Surrogate-model predictions

compound	functional	remark	result
Fm-3m Ag(100) on Cmc21 WP2(111)	ML-r2SCAN+rVV10	-	work of separation (WoS) 1.9 J/m²
P63/mmc LaSeF(0001)/P63/mmc BN(0001)	ML-r2SCAN+rVV10	-	work of separation (WoS) 0.25 J/m²
Fd-3m ZrMo2(111)/Im-3m W(110)	ML-r2SCAN+rVV10	-	work of separation (WoS) 6.02 J/m²
I4/mcm CuAl2(110)/R-3 SbI3(01-12)	ML-r2SCAN+rVV10	this method failed a lab check: work of separation	work of separation (WoS) 0.81 J/m²
I4/m CsAgO(101)/I41/amd TiO2(101)	ML-r2SCAN+rVV10	-	work of separation (WoS) 0.46 J/m²
Pbcn V2C(110)/Pnma Ca2Si(001)	ML-r2SCAN+rVV10	this method failed a lab check: work of separation	work of separation (WoS) 2.42 J/m²
Fm-3m NaF(100)/Fm-3m CaO(100)	ML-r2SCAN+rVV10	-	work of separation (WoS) 0.31 J/m²
F-43m GaP(111)B/P63mc CdBr2(0001) [4H polytype]	ML-r2SCAN+rVV10	-	work of separation (WoS) 0.23 J/m²
Pm-3m ZrIr3(110) on I4/mmm OsAl2(101)	ML-r2SCAN+rVV10	this method failed a lab check: work of separation	work of separation (WoS) 4.91 J/m²
Pm-3m LaSn3(110) on P-3m1 SiTe2(10-10)	ML-r2SCAN+rVV10	-	work of separation (WoS) 1.12 J/m²
P63/mmc Re(0001)/F-43m CdS(111)A	ML-r2SCAN+rVV10	this method failed a lab check: work of separation	work of separation (WoS) 2.16 J/m²
I-4 Cu2ZnSnS4(100)/P21/m ZrSe3(001)	ML-r2SCAN+rVV10	-	work of separation (WoS) 0.19 J/m²
Os(0001) on fluorite-type CoSi2(111)	ML-r2SCAN+rVV10	this method has passed no lab check, and failed one on pairs that react	interfacial cleavage energy 4.49 J/m²
Pmmn Cu3Sn(021)/P63/mmc Zr(0001)	ML-r2SCAN+rVV10	-	work of separation (WoS) 3.16 J/m²
Im-3m Li(110)/Pm-3m Fe4N(111)	ML-r2SCAN+rVV10	-	work of separation (WoS) 2.34 J/m²
Fm-3m Pd(110)/Pnma BaBr2(101)	ML-r2SCAN+rVV10	this method failed a lab check: work of separation	work of separation (WoS) 0.88 J/m²